# Machine-learning estimates for real and hypothetical materials (not calculations)

1. CaAg/Ge(111) metal-semiconductor junction: ML-r²SCAN with HSE06 band edges (remark: this method failed a lab check) φBn 0.44 eV
2. YB₁₂/InAlP₂(110) metal-semiconductor junction: ML-r²SCAN with HSE06 band edges (remark: this method failed a lab check) φBn 0.82 eV